Machine-learning estimates, not calculations

Task: estimate the estimated HSE06 result for the nearest-neighbour configuration of the O monovacancy and a single Fe interstitial in monoclinic HfO2 (P21/c).
Answer: binding energy for v_O(+2) + Fe_i(+4) → v_O–Fe_i(+6) -1.48 eV